Learned estimates of DFT results for possibly hypothetical materials (not simulated directly).

Calculations on MgMnP2S6 (space group P2_1, no. 4) with ML-r2SCAN+rVV10 yield a mean atomic volume of 20.8 Å³/atom.
Calculations on Sr (10-10)/YSF (0001) with ML-r2SCAN+rVV10 with HSE06 band edges (remark: this method failed a lab check) yield a p-type barrier height of 3.61 eV.